Cu₂NiS₂ (P4̄2₁m, No. 113) by ML-DFT (r2SCAN) => unscreened plasma frequency 1.66 eV
RhAuSc (Cmcm, No. 63) by ML-DFT (r2SCAN) => unscreened plasma frequency 4.59 eV
Nb4CaGe (P4/mcc) by ML-DFT (r2SCAN) => unscreened plasma frequency 2.88 eV
LaZr12S16 (Cm) by ML-DFT (r2SCAN) => unscreened plasma frequency 2.27 eV
SrCaAl₃CuAg₂ (C2/c, No. 15) by ML-DFT (r2SCAN) => unscreened plasma frequency 4.33 eV
Sr₂Pd₄MgGa₃ (P4̄m2, No. 115) by ML-DFT (r2SCAN) => unscreened plasma frequency 4.71 eV
Ca₂YSi₂Au₄ (I4̄3m, No. 217) by an ML model of the bands' velocities (r2SCAN, with PBEsol's spin-orbit correction) => intraband plasma energy at the r2SCAN level 2.71 eV
ScPd₃Mg₂ (P6₃/mmc, No. 194) by ML-DFT (r2SCAN) => unscreened plasma frequency 4.93 eV
Co₂PdGe₂ (P4/mbm, No. 127) by ML-r2SCAN, from the Fermi surface => mean intraband plasma frequency 3.26 eV
Sc₂CuNiAl₄ (Amm2, No. 38) by ML-DFT (r2SCAN) => unscreened plasma frequency 3.38 eV
Ca₄Ta₂Al₃Ga₃ (I4/mmm, No. 139) by ML-DFT (r2SCAN) => unscreened plasma frequency 2.62 eV
CaHfAs2 (R3m) by ML-DFT (r2SCAN) => unscreened plasma frequency 1.94 eV
Y₂Ir₂In₃ (C2/m, No. 12) by ML-DFT (r2SCAN) => unscreened plasma frequency 3.83 eV
Mg₃Ga₃Si₈ (Immm, No. 71) by ML-DFT (r2SCAN) => unscreened plasma frequency 4.95 eV
La₁₂Al₃Ga₈Se₇S₃ (P2/m, No. 10) by ML-DFT (r2SCAN) => unscreened plasma frequency 2.07 eV
CuTi₂Se₄ (C2/m, No. 12) by ML-DFT (r2SCAN) => unscreened plasma frequency 2.25 eV